| Formula | Functional | Remark | Work of separation [J/m2] |
|---|---|---|---|
| Li(110) deposited on MgGa<sub>2</sub>O<sub>4</sub>(001) | ML-r²SCAN+rVV10 | this method failed a lab check | 1.25 |